Machine-learning estimates, not calculations

With estimated HSE, we obtain for a C_i-Al_In pair in CuAu-I ordered In0.5Ga0.5As (an ordered alloy) a pairing energy (neutral pair from neutral constituents, energy cost of separating the pair) of 0.46 eV. With ML-predicted HSE, we obtain for a Sr_Ga-Sn_Ga pair in wurtzite gallium nitride a pairing energy (Sn_Ga^+ + Sr_Ga^- → (Sn_Ga–Sr_Ga)^0, energy cost of separating the pair) of 0.4 eV. With ML-HSE, we obtain for a K_i-F_O pair in monoclinic ordered Hf0.5Zr0.5O2 (Pc) (an ordered alloy) a pairing energy (F_O^+ + K_i^+ → (F_O–K_i)^2+, energy cost of separating the pair) of -0.09 eV. Calculations on a Cl_N-Ca_Al pair in 2H-aluminum nitride with surrogate HSE yield a pairing energy (Ca_Al^- + Cl_N^0 → (Ca_Al–Cl_N)^-, energy cost of separating the pair) of 0.46 eV.